Neural-network predictions for materials that may not exist (not first-principles results).

1. triclinic K3PuV2As3O17 (P-1, No. 2): ML-r²SCAN valence-band hole effective mass 16.8 mₑ
2. monoclinic PO (P21/c, No. 14): ML-r2SCAN+rVV10 valence-band hole effective mass 0.90 mₑ
3. orthorhombic lanthanum bismuth ruthenium oxide LaBiRuO5 (Imm2, No. 44): ML-r2SCAN+rVV10 valence-band hole effective mass 2.51 mₑ
4. cubic pyrochlore Ge2Sc2O7: ML-r²SCAN valence-band hole effective mass 2.09 mₑ
5. rhombohedral silver niobium iodide AgNbI6 (R-3, No. 148): ML-r2SCAN+rVV10 valence-band hole effective mass 0.85 mₑ
6. orthorhombic ZnIn2SiN4 (Imm2, No. 44): ML-HSE06 with spin-orbit coupling where it matters, averaged at 300 K, over all directions average effective mass of holes with the HSE06 hybrid functional 0.99 mₑ
7. monoclinic CaSi4O9 (C2, No. 5): ML-r²SCAN valence-band hole effective mass 5.2 mₑ
8. tetragonal LaSeF (P4/nmm, No. 129): ML-r²SCAN valence-band hole effective mass 0.85 mₑ
9. rhombohedral ordered ZnGa1.25Al0.75O4 (R-3m, No. 166): ML-r²SCAN valence-band hole effective mass 3.6 mₑ
10. AsSbO5 (C2/c): ML-r²SCAN valence-band hole effective mass 4.5 mₑ
11. rhombohedral FrNa6Ti2VBr15 (R3m, No. 160): ML-r2SCAN+U+rVV10 valence-band hole effective mass 10.7 mₑ
12. Gd3Ho3Re2O16 (P212121): ML-r²SCAN valence-band hole effective mass 14.4 mₑ
13. triclinic KCaNiAgF6 (P-1, No. 2): ML-r2SCAN+U valence-band hole effective mass 13.6 mₑ
14. rhombohedral Bi6GeSe10 (R-3m, No. 166): ML-r2SCAN+rVV10 valence-band hole effective mass 0.52 mₑ
15. hexagonal copper hafnium oxide Cu2HfO3 (P63/mcm, No. 193): ML-r2SCAN+U valence-band hole effective mass 3.9 mₑ
16. monoclinic Na2CoCl4F2 (C2/m, No. 12): ML-r2SCAN+U valence-band hole effective mass 1.63 mₑ